# Output of a DFT surrogate for known or invented materials

Within ML-r2SCAN, Mg₆Ir₂Ni in No. 164 is found to have a reflectance (633 nm) of 59.7 %.

Within ML-r2SCAN, La₅Zr₄AlAu₆ in No. 123 is found to have a reflectance (633 nm) of 59.1 %.